A fitted model's guesses for materials that may not exist.

Task: estimate the ML-r2SCAN meta-GGA result for AuAgRhBa6 (space group P-31c, trigonal).
Answer: predicted band gap 0.00 eV

Task: estimate the ML-r2SCAN meta-GGA result for NiCo$_5$Mn$_6$ (space group Immm, orthorhombic).
Answer: predicted band gap 0.00 eV

Q: What does ML-r2SCAN+rVV10 give for TlRb$_3$P$_2$ (space group P-3m1, trigonal)?
A: The predicted band gap is 0.79 eV.

Task: estimate the ML-r2SCAN meta-GGA result for Mg3FeAsIr2Au5 (space group I-4).
Answer: predicted band gap 0.00 eV

Q: What does ML-r2SCAN+rVV10 give for CoSe$_2$ (space group Pnnm, orthorhombic)?
A: The predicted band gap is 0.00 eV.

Task: estimate the ML-r2SCAN0 result for HgSr$_{16}$Ba$_7$Cl$_{48}$ (space group Cmc2$_1$, orthorhombic).
Answer: predicted band gap 5.52 eV

Task: estimate the ML-r2SCAN meta-GGA result for FeGaIrGe (space group Cmc21).
Answer: predicted band gap 0.00 eV

Q: What does ML-r2SCAN+rVV10 give for Ca3PI3 (space group I4132)?
A: The predicted band gap is 2.41 eV.

Task: estimate the ML-r2SCAN+U result for MnCu$_2$O$_4$ (space group Fdd2, orthorhombic).
Answer: predicted band gap 0.54 eV

Task: estimate the ML-r2SCAN meta-GGA result for Ru$_7$ZnSi$_8$ (space group R3, rhombohedral).
Answer: predicted band gap 0.00 eV

Task: estimate the ML-r2SCAN+rVV10 result for Y$_6$In$_{14}$Sb$_7$Te$_5$Pt$_{22}$ (space group P-1, triclinic).
Answer: predicted band gap 0.00 eV

Task: estimate the ML-r2SCAN meta-GGA result for RhLaSiO (space group P4/nmm, tetragonal).
Answer: predicted band gap 0.00 eV